Properties predicted by machine learning for real and hypothetical materials (not first-principles results)

With ML-r2SCAN with HSE06's shift, we obtain for a-Si-Ge-Mg-O (cation ratio Si:Ge:Mg = 77:18:5) (remark: a learned potential made the glass; this method failed a lab check) an estimated Tauc band gap of 5.90 eV.

Calculations on Lu4Pt3S5 (P21/m, monoclinic) with ML-r2SCAN+rVV10 yield an estimated bandgap energy of 0.00 eV.

Calculations on CuZn(110) in contact with spinel-structured ZnAl2O4(001) with ML-r2SCAN+rVV10 (remark: this method failed a lab check) yield a W_sep of 0.73 J m⁻².

With ML-r2SCAN, we obtain for the (11-22) surface plane of Sr2CaSn9Pd3 (P-6m2, hexagonal) an electron work function of 3.89 eV.